Estimated by a model fitted to DFT

| formula | symmetry | case | theory | result |
|---|---|---|---|---|
| zinc-blende ZnSe | - | K-on-Zn substitution as a nearest neighbour of C on the Zn sublattice | ML-predicted HSE06 | neutral-state association energy 2 eV |
| 4H-SiC | P63mc | nearest-neighbour pair of the Sc-on-Si substitution and N at a site normally held by Si | surrogate HSE06 | binding energy of the pair in charge state 0 1.09 eV |
| baddeleyite-type HfO2 | - | Ni_i interstitial beside a Sr atom occupying a Hf site | ML-estimated HSE06 | binding energy for Sr_Hf(-2) + Ni_i(+1) → Sr_Hf–Ni_i(-1) 0.88 eV |
| α-Al2O3 | - | Si-on-Al substitution as a nearest neighbour of one Br atom in place of a host O atom | estimated HSE06 | pair binding energy for a Fermi level at mid-gap -0.37 eV |